Surrogate-model predictions

Task: estimate the ML-r2SCAN+rVV10 result for a film of tetragonal MoO2(100) on rhombohedral KLaTe2(0001) (remark: this method failed a lab check: work of separation).
Answer: interface separation energy 0.43 J/m^2

Q: What does ML-r2SCAN+rVV10 give for a film of rhombohedral NaN3(11-20) on tetragonal Ca2ZnN2(110)?
A: The interface separation energy is 0.36 J/m^2.

Q: What does ML-r2SCAN+rVV10 give for Y(0001) on ZrO2-ended BaZrO3(001) (cubic perovskite structure) (remark: this method failed a lab check: a work of adhesion's change between two substrates)?
A: The work of interfacial separation per unit area is 1.66 J/m^2.

Q: What does ML-r2SCAN+rVV10 give for a film of tetragonal V3B2(100) on hexagonal YCuO2(11-22) (remark: this method failed a lab check: work of separation)?
A: The interface separation energy is 2.6 J/m^2.

Task: estimate the ML-r2SCAN+rVV10 result for a film of rhombohedral B(11-20) on trigonal Te(10-10).
Answer: interface separation energy 1.76 J/m^2

Q: What does ML-r2SCAN+rVV10 give for a film of cubic PaIr3(100) on tetragonal V3B2(100)?
A: The interface separation energy is 6.86 J/m^2.

Q: What does ML-r2SCAN+rVV10 give for a film of orthorhombic Hf3AlN(010) on orthorhombic LaCrO3(001) (remark: this method failed a lab check: work of separation)?
A: The interface separation energy is 3.32 J/m^2.

Task: estimate the ML-r2SCAN+rVV10 result for R-3m PtCoO2(0001) on Pm-3n Nb3Pt(110).
Answer: interface separation energy 6.61 J/m^2

Task: estimate the ML-r2SCAN+rVV10 result for a film of orthorhombic ZnSiN2(010) on monoclinic InTaO4(010).
Answer: interface separation energy 2.35 J/m^2

Task: estimate the ML-r2SCAN+rVV10 result for a film of cubic ZrB12(100) on cubic LaBi(100).
Answer: interface separation energy 1.71 J/m^2

Q: What does ML-r2SCAN+rVV10 give for a film of tetragonal SnO(001) on tetragonal CaMoO4(101)?
A: The interface separation energy is 0.32 J/m^2.

Q: What does ML-r2SCAN+rVV10 give for a film of orthorhombic Zr3AlN(001) on cubic TiCoSb(110) (remark: this method failed a lab check: work of separation)?
A: The interface separation energy is 3 J/m^2.